These calculated values have been blurred a little, so none is exact.

According to approximate r2SCAN with HSE06 band edges, the p-type SBH for TaAl3 in contact with AlGaN2 (000-1) (remark: this method failed its lab check) equals about 3.4 eV.
For substitutional In on Ge or Si sites at the Ge/Si0.25Ge0.75(001) interface (0.79×10¹⁴ atoms/cm²) (remark: the alloy is an ordered stand-in), the bulk-to-interface segregation energy ΔE_seg (Si0.25Ge0.75 bulk reference) at the approximate r²SCAN level of theory is -0.09 eV.
The barrier height for holes going from MoS2 to Ca(OH)2 obtained with approximate r2SCAN+rVV10 with HSE06 band edges for Ca(OH)2 on MoS2 (remark: this method failed a lab check: barrier for holes) is about 0.20 eV.
Within approximate HSE, the association energy for (F_{S}-F_{S})[-] from F_{S}[-] + F_{S}[0] (energy cost of separating the pair) for the F_{S}–F_{S} complex in 2H-molybdenum(IV) sulfide comes to about 0.21 eV.
For diffusion of interstitial As in aluminum nitride (P6_3mc, hexagonal, wurtzite, 1- charge state), the 3D migration energy barrier E_m expected from approximate r²SCAN is about 1.00 eV.
With exchange and correlation described by approximate r²SCAN, the ΔE relative to the closest pair (lowest found, q = +3, d = 4.57 Å) for the F_{O}–Si_{Zn} complex in wurtzite zinc(II) oxide (P6_3mc, hexagonal) is -0.64 eV.
For Ca on Al's site next to Ge on Al's site in wurtzite AlN (P63mc), the association energy for (Ca_{Al}-Ge_{Al})[2+] from Ca_{Al}[+] + Ge_{Al}[+] (energy cost of separating the pair) at the approximate HSE level of theory is -0.5 eV.
Q: What is the approximate r2SCAN+rVV10 with HSE06 band edges p-type SBH for Pnnm CuSe2 (101)/R3c Ag3AsS3 (11-20) (remark: this method failed a lab check: a barrier's change between two metals on one substrate)? A: -0.22 eV.
System: Pm-3m HoTl (110) on F-43m InAs (110) (remark: this method failed a lab check: work of separation); functional: approximate r2SCAN+rVV10; work per unit area to separate the interface into two free surfaces: 1.22 J/m².
Going by approximate r²SCAN, the 3D migration energy barrier E_m for vacancy-assisted diffusion of substitutional Al on Si sites in silicon (Fd-3m, cubic, diamond-cubic, 1- charge state) (remark: In r2SCAN, at the lowest form, the triplet lies only +0.06 eV from the closed shell before it relaxes, and it has a path only in the smaller cell) should be 1.32 eV.
